Machine-learning estimates, not calculations

When Hf(0001)/SrTiN₂(001) is calculated with estimated r2SCAN+rVV10 (remark: this method failed a lab check: work of separation), the work of interfacial separation is 1.61 J m-2. We ran estimated r2SCAN+rVV10 on P63mc GaN(11-20) on P63mc ZnO(10-10) and found that its work of interfacial separation is 1.34 J m-2.